Estimated by a model fitted to DFT

crystal, space group, system, method, remark, result
HfO2, Pca21, nearest-neighbour pair of Re substituting for Hf and Y at a site normally held by Hf, ML-predicted HSE06, shallow levels aren't counted, transition level above valence band (-1/-2) 4.78 eV
4H-SiC, -, Zn on the Si sublattice immediately neighbouring an empty C lattice site, ML-HSE06, shallow levels aren't counted, location of ε(-1/-2) above the valence band edge 2.88 eV